Surrogate-model predictions for known or invented materials (not first-principles results)

formula	symmetry	theory	result
tetragonal Co4 Ni15 Zn1	P4/mmm	ML-r²SCAN	plasma energy 5.68 eV
orthorhombic Ag5 In1	Cmmm	ML-r²SCAN	plasma energy 8.17 eV
tetragonal Al2 Mn1 Ni2	I4/mmm	ML-r²SCAN	plasma energy 5.41 eV
orthorhombic Co2 Ge10 In12 Ni1	Pnma	ML-r²SCAN, from the Fermi surface	mean free-carrier plasma frequency ω_pl 2.46 eV
TbPdTl	P-62m	ML-r²SCAN	plasma energy 3.57 eV
Zr27Ga2C4Se2	C2/m	ML-r²SCAN	plasma energy 1.76 eV
monoclinic Ag16 La20 Mo3 Pt1	C2/m	ML-r²SCAN	plasma energy 1.95 eV
TaNb2Ir3	P4/mmm	ML-r²SCAN	plasma energy 7.32 eV
Y3Zr3NbN8	R-3m	ML-r²SCAN	plasma energy 4.31 eV
tetragonal Ba1 Ce35 La1 Mg27	P4/mmm	ML-r²SCAN	plasma energy 1.62 eV
monoclinic Al11 Mg17 Pb1	Cm	ML-r²SCAN	plasma energy 3.85 eV
HfNbRh14	Pc	ML-r²SCAN	plasma energy 4.21 eV